Properties predicted by machine learning for known or invented materials (not simulated directly)

AlP/In0.125Al0.0625Ga0.8125As0.1875P0.8125 on GaAs(001) by ML-HSE06 with spin–orbit coupling (remark: this method failed a lab check) -> conduction band discontinuity ΔE<sub>c</sub> (positive if higher in In<sub>0.125</sub>Al<sub>0.0625</sub>Ga<sub>0.8125</sub>As<sub>0.1875</sub>P<sub>0.8125</sub>) 0.52 eV
Ag<sub>2</sub>BCa<sub>3</sub>InTe<sub>7</sub> (space group P-1), at T = 300 K by ML-r2SCAN+rVV10 -> isotope-pure lattice thermal conductivity (LTC) 0.39 W m-1 K-1
melt-quenched amorphous Sb<sub>40</sub>As<sub>28</sub>W<sub>32</sub> by ML-r²SCAN (remark: a learned potential made the glass) -> zero-frequency dielectric constant 23.4
AgCr<sub>2</sub>O<sub>6</sub> (space group P-1), at T = 300 K by ML-r²SCAN -> isotope-pure lattice thermal conductivity (LTC) 1.72 W m-1 K-1